1. Ag(001)–rock salt-type NbN(110) interface: ML-r2SCAN+rVV10 (remark: this method failed a lab check) work of separation 2.08 J/m2
2. Au(111)–Al-terminated 211 MAX-type Ti2AlN(0001) interface: ML-r2SCAN+rVV10 (remark: this method failed a lab check) work of separation 3.09 J/m2
3. NiAl(110)–ThH2-type Pt2Si(100) interface: ML-r2SCAN+rVV10 (remark: this method failed a lab check) work of separation 3.19 J/m2
4. Na(110)–orthorhombic perovskite-type LaScO3(001) interface: ML-r2SCAN+rVV10 (remark: this method failed a lab check) work of separation 0.63 J/m2
5. Pt(001)–β-YF3-type YF3(001) interface: ML-r2SCAN+rVV10 (remark: this method failed a lab check) work of separation 0.71 J/m2
6. CoAl(110)–B-terminated aluminium diboride-type NbB2(0001) interface: ML-r2SCAN+rVV10 (remark: this method failed a lab check) work of separation 3.96 J/m2
7. Bi(0001)–anti-anatase-type Mo2N(001) interface: ML-r2SCAN+rVV10 (remark: this method failed a lab check) work of separation 1.31 J/m2
8. Ti(0001)–MnP-type NiSi(210) interface: ML-r2SCAN+rVV10 (remark: this method failed a lab check) work of separation 4.31 J/m2
9. Mo(110)–TaN-terminated TaN(11−21) (ε-TaN type) interface: ML-r2SCAN+rVV10 (remark: this method failed a lab check) work of separation 3.89 J/m2
10. Mg(0001)–ζ-Fe2N-type W2C(111) interface: ML-r2SCAN+rVV10 (remark: this method failed a lab check) work of separation 2.49 J/m2
11. Cd(0001)–Ta-terminated CuAl2-type Ta2B(001) interface: ML-r2SCAN+rVV10 (remark: this method failed a lab check) work of separation 2.74 J/m2
12. Mo(110)–rock salt-type CaO(001) interface: ML-r2SCAN+rVV10 (remark: this method failed a lab check) work of separation 1.07 J/m2